Estimates, from a fitted model

For each compound: ML-estimated volume per atom [Å³]; ML-estimated polycrystalline shear modulus [GPa]
RhTbCa3O6 12.84, 67
Ga10Se9S6 23.6, 23.0
Be2FeSO6 10.65, 46.3
Eu0.2Pr0.8Rh2Si2 16.94, 79
SiGeNi 14.13, 49.4
Ba4RbB3O9 16.23, 20.3
Al0.3Fe1.7F5 12.44, 31.6
Na2MgSi4Co2Se12F2 23.7, 14.3
NaNi3O12Ta4 10.93, 94
Ca3Na6P4S16 22.9, 14.9
Ba7Y2Se6F8 24.1, 29.6
LiY2IrO6 11.40, 53
Cr2Cu3Ge3O12 10.44, 71
LiScGeO4 11.13, 62
BiSr2Ca2SeO 27.0, 30.2
Ga8AsPd2 17.72, 36.7